Crystal & Symmetry & System & Theory & Remark & Result \\
\hline
AgCuCdSiSe4 & I-4 & As on Se's site & ML-hybrid DFT (HSE06) & further charges may be stable & ε(0/-1) − E$_v$ 0.78 eV \\
t-HfO$_2$(100) on a PrB$_6$(111) substrate & - & - & ML-r2SCAN+rVV10 & this method failed a lab check & work of separation 1.50 J/m^2 \\
bcc tantalum metal & - & Mo at infinite dilution & ML-DFT (r2SCAN) & - & enthalpy of dissolution of the solute from its elemental form -0.34 eV \\
β-(Al$_x$Ga$_{1-x}$)$_2$O$_3$ (x = 0.125)/β-Al$_x$In$_{1-x}$GaO$_3$ (x = 0.5) heterostructure on a (010) β-Ga$_2$O$_3$ substrate & - & - & an ML model of a dielectric-dependent hybrid + spin-orbit coupling & this method failed a lab check & CBM of the second layer relative to the first layer -0.36 eV \\
GePdSm & Imm2 & - & ML-DFT (r2SCAN) & - & G-modulus 47.9 GPa \\
MoSb$_2$Sc$_6$ & P$\bar{6}$2m & - & ML-DFT (r2SCAN) & - & Drude plasma frequency 1.16 eV \\
Pd$_{10}$Sn$_3$Sr$_4$YZn$_{18}$ & R$\bar{3}$m & - & ML-DFT (r2SCAN) & - & Drude plasma frequency 3.50 eV \\
PdBi2 on GaP(001) & - & - & ML-r2SCAN with HSE06 band edges & this method failed a lab check & φ$_{Bn}$ 1.30 eV \\
Ga$_7$Nb$_8$O$_{16}$W & P1 & - & ML-DFT (r2SCAN) & - & predicted band gap 0.00 eV \\
CaMg6Zn2As6 & I4mm & - & ML-r2SCAN+rVV10, without spin-orbit coupling, averaged at 300 K, over all directions & - & avg. m$_h$* 0.51 m_e \\
amorphous Fe63Si37 oxide & - & - & ML-DFT (r2SCAN) & a learned potential made the glass & static k value 8.7 \\
Bi$_2$Mg$_3$S$_2$ & R$\bar{3}$m & neutral Mg-site vacancy (VMg), Mg-rich & ML-DFT (r2SCAN) & - & E$_{form}$ 1.74 eV \\
C$_4$HfMo$_3$(01$\bar{1}$8) slab & R$\bar{3}$m & - & an ML model of the study of adsorption in HSE06 (starting from r2SCAN's structures) & - & ΔE_H* (HSE06) -0.51 eV \\
Fm-3m MgO(100) on Fm-3m Rb2Te(111) & - & - & ML-r2SCAN+rVV10 & this method failed a lab check & work of separation 0.20 J/m^2 \\
ordered Cd$_{0.25}$Zn$_{0.75}$Se & P$\bar{4}$3m & Zn-site Mn (MnZn) & ML-r2SCAN with HSE06 band edges & further charges may be stable & ε(+1/0) − E$_v$ 0.06 eV \\